Properties predicted by machine learning (not simulated directly).

Within ML-r²SCAN, V₃Pd₁₃ [Amm2] is found to have a volume-normalised absorption cross-section of a small spherical particle in water over 400–700 nm of 10.8 μm²/μm³.

Within ML-r²SCAN, NaEu₄U₃O₁₂ [Im3̄m] is found to have a N(E_F) with SOC of 1.30 per eV per atom.

AlSbSe₃ [C2/m] was studied in ML-r²SCAN+rVV10, where its constant-volume specific heat capacity at 298 K equals 0.300 J/(g K).

CaSc₂Te₄ [Pnma] was studied in ML-HSE, where its index of refraction (n) equals 3.02.

CaCeTeO₆ [P3̄1c] was studied in ML-r²SCAN, where its ionic dielectric constant equals 9.0.

Sr₃Si₂C₄ [C2/c] was studied in ML-r²SCAN+rVV10 and r²SCAN, where its effective mass of the hole polaron equals 1.27 mₑ.

Sc₂CrF₄ [P2/m] was studied in ML-r²SCAN+U+rVV10, where its √⟨v_F²⟩ equals 2.97 ×10⁵ m/s.

La3NbPd12 [P4/mmm] was studied in ML-r²SCAN, where its minimum plasma frequency equals 2.83 eV.